* Rh(001) on top of LaAlO3(10−10): ML-r2SCAN+rVV10 with HSE06 band edges electron barrier 2.40 eV
* Ir(111) on top of BAs(110): ML-r2SCAN+rVV10 with HSE06 band edges electron barrier 1.51 eV
* Tl(0001) on top of Si2N2O(010): ML-r2SCAN+rVV10 with HSE06 band edges electron barrier 4.14 eV
* Os(0001) on top of NaF(001): ML-r2SCAN+rVV10 with HSE06 band edges electron barrier 4.84 eV